Crystal, Space group, Case, Theory, Remark, Result
Al15AsBeHf7O40, P1, "Hf vacancy hopping, ion charge: 2, path: the easiest", ML-r²SCAN+U on a learned potential's paths, -, migration energy barrier 3.65 eV
As3Ge2Si3Sr8, Pmm2, -, ML-DFT-r2SCAN, -, bulk modulus B 43.2 GPa
ClGa2NdO4, P4/mmm, -, ML-DFT-r2SCAN, without LO-TO splitting, highest phonon wavenumber at q = 0 (without LO–TO splitting) 718 cm⁻¹
CuGaS2(101) (I-42d) with a La2Si2O7(011) (P21/c) overlayer, -, -, ML-r²SCAN+rVV10, this method failed a lab check, interface separation energy 0.86 J m-2
AgIO2F2, Cmcm, -, ML-r²SCAN+rVV10, -, effective mass of a hole (m*h) 3.7 m0
Lu4Al3In3P10, R3, at 300 K, ML-r²SCAN+rVV10, -, lattice thermal conductivity κ_pure of isotopically pure material 3.8 W m-1 K-1
glassy IGTO (In:Sn:Ga = 56:31:13), -, -, ML-r²SCAN+rVV10, a learned potential made the glass, E-modulus 115 GPa
In2P4Sr, Fdd2, P vacancy (V_P), ML-DFT-HSE06, further charges may be stable, donor level (+/0) above Ev 1.00 eV